Estimates for ideal, clean interfaces

film of Al (100) on ScSb (100) by estimated r2SCAN+rVV10 → work of separation 1.1 J/m²
film of YB12 (111) on Ba5Sb4 (201) by estimated r2SCAN+rVV10 (remark: this method failed a lab check: work of separation) → work of separation 1.68 J/m²
R-3m KTbS2(10-14) on I-42d CuAlTe2(110) by estimated r2SCAN+rVV10 → work of separation 0.49 J/m²
MgO (001)/CuPd (110) interface by estimated r2SCAN+rVV10 (remark: this method failed a lab check: a work of adhesion's change between two substrates) → work of separation 0.98 J/m²
film of IrGe (011) on TiAl3 (001) by estimated r2SCAN+rVV10 → work of separation 3.22 J/m²
film of ScS (100) on Mg3NF3 (100) by estimated r2SCAN+rVV10 (remark: this method failed a lab check: work of separation) → work of separation 0.49 J/m²
film of Bi3Se4 (0001) on NiAl (110) by estimated r2SCAN+rVV10 → work of separation 1.16 J/m²
film of ZnRh2O4 (110) on BaPbO3 (001) by estimated r2SCAN+rVV10 → work of separation 2.74 J/m²
film of RbCaF3 (110) on LiO (10-12) by estimated r2SCAN+rVV10 → work of separation 1.27 J/m²
film of NaI (100) on LiO (0001) by estimated r2SCAN+rVV10 → work of separation 0.51 J/m²
film of HoTl (110) on δ-NbN (100) by estimated r2SCAN+rVV10 → work of separation 2.01 J/m²
P21/m ZrTe3(10-1) on P42/mnm Ti2N(111) by estimated r2SCAN+rVV10 → work of separation 2.48 J/m²
Pm-3m LaB6(111) on R-3 CaPdF6(11-20) by estimated r2SCAN+rVV10 (remark: this method failed a lab check: work of separation) → work of separation 2.43 J/m²
film of V3B2 (100) on PdSi (011) by estimated r2SCAN+rVV10 → work of separation 4.43 J/m²
film of Cu3Au (110) on HfN (100) by estimated r2SCAN+rVV10 → work of separation 2.35 J/m²
film of Nb2Se (001) on BaI2 (101) by estimated r2SCAN+rVV10 (remark: this method failed a lab check: work of separation) → work of separation 0.49 J/m²
film of Mn2Au (001) on TaAs (101) by estimated r2SCAN+rVV10 → work of separation 3.26 J/m²
film of TaMoN (001) on Sr4As2O (101) by estimated r2SCAN+rVV10 (remark: this method failed a lab check: work of separation) → work of separation 0.86 J/m²
film of Pd (110) on CaAg (111) by estimated r2SCAN+rVV10 → work of separation 3.4 J/m²
film of GaS (0001) on CaCrO4 (100) by estimated r2SCAN+rVV10 → work of separation 0.3 J/m²
Im-3m Ir3Ge7(110) on Fm-3m Pd(111) by estimated r2SCAN+rVV10 → work of separation 3.52 J/m²
P63/mmc Ti2AlN(0001) on Pm-3m Ti3AlN(110) by estimated r2SCAN+rVV10 → work of separation 4.04 J/m²
film of Fe (110) on Cr5B3 (101) by estimated r2SCAN+rVV10 → work of separation 5.41 J/m²
film of FeP2 (101) on Gd3BiO3 (100) by estimated r2SCAN+rVV10 → work of separation 1.97 J/m²
MgO (110)/RuAl (110) interface by estimated r2SCAN+rVV10 (remark: this method failed a lab check: a work of adhesion's change between two substrates) → work of separation 2.2 J/m²
film of Pt (100) on Cu3TaS4 (100) by estimated r2SCAN+rVV10 (remark: this method failed a lab check: work of separation) → work of separation 1.72 J/m²
film of Pt (110) on Ti (10-10) by estimated r2SCAN+rVV10 → work of separation 6.75 J/m²
Fm-3m YSe(100) on Fm-3m Ca(111) by estimated r2SCAN+rVV10 → work of separation 0.83 J/m²
Pm-3m YbPd(111) on Fm-3m Ag(100) by estimated r2SCAN+rVV10 → work of separation 2.43 J/m²
Pm-3m NbRh3(100) on R-3m Bi2Te3(0001) by estimated r2SCAN+rVV10 (remark: this method failed a lab check: work of separation) → work of separation 2.57 J/m²
P-3m1 Sc2C(0001) on Fm-3m Cu(100) by estimated r2SCAN+rVV10 → work of separation 3.19 J/m²
film of InGaO3 (0001) on Tl2PtCl6 (111) by estimated r2SCAN+rVV10 → work of separation 0.34 J/m²